Machine-learning estimates, not calculations

We ran ML-predicted r²SCAN+rVV10 on a P6/mmm ThNi₂ (101̄0)/Pm3̄m TmAu (110) stack and found that its work of separation per unit area is 3.25 J/m^2.
When a Pm3̄m YAg (100)/Pmmn Cu₃Al (100) stack is calculated with ML-predicted r²SCAN+rVV10, the work of separation per unit area is 2.76 J/m^2.
When a Pnnm PtGe₂ (110)/Fm3̄m PaN (100) stack is calculated with ML-predicted r²SCAN+rVV10, the work of separation per unit area is 2.04 J/m^2.
When a Cmcm FeAl₆ (001)/Im3̄m V (110) stack is calculated with ML-predicted r²SCAN+rVV10, the work of separation per unit area is 3.82 J/m^2.
When a Pnma SrNbO₃ (010)/Fm3̄m Rh (111) stack is calculated with ML-predicted r²SCAN+rVV10, the work of separation per unit area is 3.34 J/m^2.
We ran ML-predicted r²SCAN+rVV10 on F-43m BeSe(110) on Cmmm CdUO4(010) and found that its work of separation per unit area is 0.73 J/m^2.
When a Pm3̄m YZn (111)/Fm3̄m Cu (100) stack is calculated with ML-predicted r²SCAN+rVV10, the work of separation per unit area is 2.95 J/m^2.
When Fm-3m Au(111) on I41md TaAs(001) is calculated with ML-predicted r²SCAN+rVV10, the work of separation per unit area is 3.63 J/m^2.
We ran ML-predicted r²SCAN+rVV10 on a C2/c YNbO₄ (010)/Pnma Ca₂Sn (001) stack and found that its work of separation per unit area is 1.04 J/m^2.
When Immm Li2PdO2(001) on Pnma SrCaSi(101) is calculated with ML-predicted r²SCAN+rVV10, the work of separation per unit area is 1.21 J/m^2.
When a Fd3̄m ZrW₂ (110)/Pbcn BiVO₄ (010) stack is calculated with ML-predicted r²SCAN+rVV10 (remark: this method failed a lab check: work of separation), the work of separation per unit area is 2.58 J/m^2.
When Cmcm SrSn(010) on R-3m Bi2Te2Se(0001) is calculated with ML-predicted r²SCAN+rVV10 (remark: this method failed a lab check: work of separation), the work of separation per unit area is 0.73 J/m^2.